compound; space group; theory; remark; top optical phonon [cm-1]
Pb2SnTiO6; R3m; ML-r²SCANh; without LO-TO splitting; 786